Estimates, from a fitted model

For each compound: ML-estimated shear wave velocity [m/s]; ML-estimated bulk modulus B [GPa]; ML-estimated Debye temperature [K]
K<sub>2</sub>Bi<sub>2</sub>PdSe<sub>6</sub>: 1435, 25.5, 150
YbI2: 1319, 17.0, 120
Na2ZnS2 [Ibam]: 2529, 35.0, 309
YAu<sub>0.87</sub>Co<sub>0.13</sub>Sb: 2145, 88, 241
RhBr3: 1577, 23.5, 164
orthorhombic ZrVSb [No. 62]: 2959, 119, 346
Ge<sub>0.9</sub>Bi<sub>0.1</sub>S: 2017, 31.2, 237
Sc<sub>3</sub>Al<sub>7</sub>F<sub>30</sub>: 4613, 83, 608